Estimated by a model fitted to DFT

Task: estimate the ML-HSE06 result for Sc substituting for Hf and a single Be interstitial on neighbouring sites in monoclinic HfO2 in P21/c.
Answer: defect-pair binding energy for Sc_Hf(-1) + Be_i(0) → Sc_Hf–Be_i(-1) 0.21 eV